Surrogate-model predictions

formula & method & remark & work of separation [J/m²] \\
\hline
tetragonal NbAs(001)/tetragonal ZnGeP$_{2}$(100) & ML-estimated r²SCAN+rVV10 & this method failed a lab check: work of separation & 3.29 \\
tetragonal Hf$_{2}$Ge(101)/hexagonal LaCu$_{2}$(10$\bar{1}$1) & ML-estimated r²SCAN+rVV10 & - & 2.59 \\
hexagonal V$_{2}$AlC(0001)/cubic GaSb(111)B & ML-estimated r²SCAN+rVV10 & this method failed a lab check: work of separation & 3.43 \\
cubic YH$_{2}$(111)/rhombohedral RbLaSe$_{2}$(10$\bar{1}$4) & ML-estimated r²SCAN+rVV10 & this method failed a lab check: work of separation & 0.59 \\